ML-r2SCAN+rVV10 with HSE06 band edges gives an As monovacancy (V$_{\mathrm{As}}$) in Sn$_{2}$Ba$_{5}$As$_{6}$ (Pbam) (remark: further charges may be stable) a (1+/0) CTL above the VBM of 0.57 eV.
ML-r2SCAN with HSE06 band edges predicts that Pt vacancy in Pt2SiP6 (P21/c) (remark: further charges may be stable) has a (1+/0) CTL above the VBM of 0.15 eV.
ML-hybrid DFT (HSE06) predicts that a W dopant on a Nb site (W$_{\mathrm{Nb}}$) in NbHoO$_{4}$ (Cmcm) (remark: further charges may be stable; 4f levels left out) has a (1+/0) CTL above the VBM of 4.16 eV.
ML-r2SCAN+rVV10 with HSE06 band edges predicts that a Bi interstitial in tetragonal Al₂BiSb (I4̄2d) (remark: further charges may be stable) has a (1+/0) CTL above the VBM of 0.50 eV.
ML-DD-RSH-CAM gives Al on Cd's site in AgCd2GaS4 (Pmn21) (remark: further charges may be stable) a (1+/0) CTL above the VBM of 2.83 eV.
ML-DD-RSH-CAM predicts that N on O's site in Ba3MgTa2O9 (P-3m1) (remark: further charges may be stable) has a (1+/0) CTL above the VBM of 2.24 eV.
ML-hybrid DFT (HSE06) predicts that As vacancy in In2AsP (I-42d) (remark: further charges may be stable) has a (1+/0) CTL above the VBM of 0.87 eV.
ML-hybrid DFT (HSE06) gives B on the N site (B$_{\mathrm{N}}$) in Li$_{3}$BN$_{2}$ (P2$_{1}$/c) (remark: further charges may be stable) a (1+/0) CTL above the VBM of 0.91 eV.
ML-hybrid DFT (HSE06) gives a Sm-on-In substitution in tetragonal CdInAlTe₄ (I4̄) (remark: further charges may be stable; 4f levels left out) a (1+/0) CTL above the VBM of 0.01 eV.
ML-hybrid DFT (HSE06) predicts that Se on the Ga site (Se$_{\mathrm{Ga}}$) in Ga$_{2}$HgSe$_{4}$ (I$\bar{4}$) (remark: further charges may be stable) has a (1+/0) CTL above the VBM of 0.92 eV.
ML-hybrid DFT (HSE06) predicts that Cl on O's site in PdSe2O5 (C2/c) (remark: further charges may be stable) has a (1+/0) CTL above the VBM of 1.91 eV.
ML-r2SCAN with HSE06 band edges gives a Co dopant on a vanadium site (Co$_{\mathrm{V}}$) in VAcO$_{4}$ (I4$_{1}$/amd) (remark: further charges may be stable) a (1+/0) CTL above the VBM of 1.30 eV.
ML-hybrid DFT (HSE06) predicts that an O dopant on a P site (O$_{\mathrm{P}}$) in Ca$_{6}$Sb$_{2}$AsP (P2$_{1}$/c) (remark: further charges may be stable) has a (1+/0) CTL above the VBM of 1.53 eV.
ML-r2SCAN+rVV10 with HSE06 band edges predicts that a Re-on-Se substitution in rhombohedral NaSbSeS (R3m) (remark: further charges may be stable) has a (1+/0) CTL above the VBM of 0.47 eV.
ML-hybrid DFT (HSE06) predicts that a Sn monovacancy (V$_{\mathrm{Sn}}$) in Sn$_{2}$CaO$_{5}$ (Cmcm) (remark: further charges may be stable) has a (1+/0) CTL above the VBM of 1.34 eV.
ML-hybrid DFT (HSE06) gives Ga on the Ca site (Ga$_{\mathrm{Ca}}$) in Ga$_{2}$CaO$_{4}$ (Fddd) (remark: further charges may be stable) a (1+/0) CTL above the VBM of 3.38 eV.
ML-r2SCAN with HSE06 band edges predicts that a Si dopant on an Al site (Si$_{\mathrm{Al}}$) in ordered In$_{0.25}$Al$_{0.75}$N (Cm) (remark: further charges may be stable) has a (1+/0) CTL above the VBM of 3.44 eV.
ML-r2SCAN with HSE06 band edges predicts that Se on O's site in Y3ScO6 (Cmc21) (remark: further charges may be stable) has a (1+/0) CTL above the VBM of 1.33 eV.
ML-hybrid DFT (HSE06) gives a C monovacancy (V$_{\mathrm{C}}$) in B$_{4}$C$_{2}$SeS (I$\bar{4}$) (remark: further charges may be stable) a (1+/0) CTL above the VBM of 1.24 eV.
ML-hybrid DFT (HSE06) gives a H interstitial defect (H$_{\mathrm{i}}$) in NbCu$_{3}$Te$_{4}$ (P$\bar{4}$3m) (remark: further charges may be stable) a (1+/0) CTL above the VBM of 0.58 eV.
ML-r2SCAN with HSE06 band edges gives interstitial H (H$_{\mathrm{i}}$) in Ag$_{2}$HPO$_{4}$ (P3$_{1}$12) (remark: further charges may be stable) a (1+/0) CTL above the VBM of 2.45 eV.
ML-DD-RSH-CAM gives Te on the Hg site (Te$_{\mathrm{Hg}}$) in ordered Hg$_{0.5}$Zn$_{0.5}$Te (P$\bar{4}$m2) (remark: further charges may be stable) a (1+/0) CTL above the VBM of 0.32 eV.
ML-hybrid DFT (HSE06) predicts that Ir on Zn's site in MgZn7O8 (P3m1) (remark: further charges may be stable) has a (1+/0) CTL above the VBM of 1.86 eV.
ML-r2SCAN+rVV10 with HSE06 band edges predicts that a H interstitial defect (H$_{\mathrm{i}}$) in SnCdAg$_{2}$SeS$_{3}$ (Cm) (remark: further charges may be stable) has a (1+/0) CTL above the VBM of 1.09 eV.